Surrogate-model predictions for materials that may not exist

Q: What does ML-r²SCAN give for Al$_3$AuRu$_2$ [#123]?
A: The interband ε2 (3 eV) is 11.0.

Q: What does ML-r²SCAN give for YNi4P2 [P42/mnm]?
A: The interband ε2 (3 eV) is 9.4.